ML-r²SCAN with HSE06 band edges gives B incorporated on the Si sublattice in orthorhombic FeSi2 (remark: further charges may be stable) an acceptor ionization energy (0/-1) of 0.2 eV.
ML-HSE06 predicts that Cu on Ge's site in Cu2CdGeTe4 in I-42m (remark: further charges may be stable) has an acceptor ionization energy (0/-1) of 0.2 eV.
ML-DD-RSH-CAM gives S vacancy in Cs3K2Na10V5S20 in I-42m (remark: further charges may be stable) an acceptor ionization energy (0/-1) of 3.4 eV.
ML-r²SCAN with HSE06 band edges gives a vacant Te site in orthorhombic FeTe2 in Pnnm (remark: further charges may be stable) an acceptor ionization energy (0/-1) of 0.5 eV.
ML-DD-RSH-CAM gives Na on As's site in HgIn4As4Se in R3m (remark: further charges may be stable) an acceptor ionization energy (0/-1) of 0.4 eV.
ML-r²SCAN with HSE06 band edges gives Tm on Cu's site in Cu10Te4S13 in Cm (remark: further charges may be stable; 4f levels left out) an acceptor ionization energy (0/-1) of 1.1 eV.
ML-HSE06 gives vanadium incorporated on the As sublattice in monoclinic AgCuCs4As2 in C2/m (remark: further charges may be stable) an acceptor ionization energy (0/-1) of 1.3 eV.
ML-DD-RSH-CAM predicts that a native O interstitial in triclinic H13C9S2N3O6 in P-1 (remark: further charges may be stable) has an acceptor ionization energy (0/-1) of 3.8 eV.
ML-DD-RSH-CAM predicts that S vacancy in Tl3AlS3 in Pnma (remark: further charges may be stable) has an acceptor ionization energy (0/-1) of 1.8 eV.
ML-HSE06 predicts that F incorporated on the O sublattice in schafarzikite-type ZnSb2O4 (remark: further charges may be stable) has an acceptor ionization energy (0/-1) of 3.4 eV.
ML-HSE06 gives Cl on O's site in YZnPO in R-3m (remark: further charges may be stable) an acceptor ionization energy (0/-1) of 1.8 eV.
ML-HSE06 predicts that a La antisite on the Hf site in orthorhombic Hf2LiLaN4 in Cmcm (remark: further charges may be stable) has an acceptor ionization energy (0/-1) of 0.0 eV.
ML-DD-RSH-CAM gives Li incorporated on the Sr sublattice in orthorhombic Bi2Sr2O7 in Imma (remark: further charges may be stable) an acceptor ionization energy (0/-1) of 1.8 eV.
ML-HSE06 gives a vacant Ta site in monoclinic TaYO4 in C2/c (remark: further charges may be stable) an acceptor ionization energy (0/-1) of 2.1 eV.
ML-DD-RSH-CAM gives Ag incorporated on the Hg sublattice in orthorhombic Zn3HgTe4 in Pmn2_1 (remark: further charges may be stable) an acceptor ionization energy (0/-1) of 0.1 eV.
ML-r²SCAN with HSE06 band edges gives Pm incorporated on the Ni sublattice in triclinic C20H34N6NiO4 in P-1 (remark: further charges may be stable; 4f levels left out) an acceptor ionization energy (0/-1) of 3.7 eV.